Estimates, from a fitted model

Columns: ML-estimated thermal expansion coefficient [10⁻⁶/K]; ML-estimated thermal conductivity [W/(m K)]; ML-estimated maximum zone-centre phonon frequency [cm⁻¹]
Al4Si3O12 is 4.7 8.8 1109
Al2BeSe4 is 9.3 5.4 480
F12H2Sm7 is 16.5 2.69 699
B8HfW2 is 4.7 36.8 929
CdKSb (space group P4/nmm, No. 129) is 27.7 1.57 153
AgS2 is 15.9 9.1 481
Cs2WO3.89Cl2.11 is 33.3 0.89 1039
Si6V23 is 8.4 15.6 366
CaCs3Mn5Sb5 is 21.5 1.99 230
AlCaCl6Li is 26.8 1.40 413
Al0.41Sc0.59As is 11.5 7.3 350
CrFeNiPr is 12.2 4.69 275
Au7C3 is 12.5 17.5 599
strontium hexafluorozirconate is 7.5 2.17 608
Ca5ClNb3O12 is 12.3 1.91 864
BSeZr2 is 8.2 20.0 521
La0.17Sr1.83MnO4 is 12.1 2.44 645
LiO4P2 is 22.1 3.10 1173
HfIn4 is 17.9 28.3 155
FeMnS4 is 12.4 4.05 462
phosphorus pentasulfide is 20.0 3.58 631
TiSn1.94In0.06 is 14.9 16.5 242
CuSe3Ti (space group R-3, No. 148) is 13.7 1.14 290
Cu7Yb2 is 16.9 54 230
NbSe5V is 14.7 1.43 359
TbSn1.2Ge0.8 (space group Cmcm, No. 63) is 14.1 17.6 204
TiTl3Cl7 is 29.8 0.375 375
Eu2Cr3Ga2Sb2Pd2 is 13.3 7.6 261
CrFeNiV is 12.8 18.3 286
Al4Ge3O12 is 3.8 8.3 988
CsTe3V is 27.2 0.75 287
CHf2Mg is 7.5 27.7 578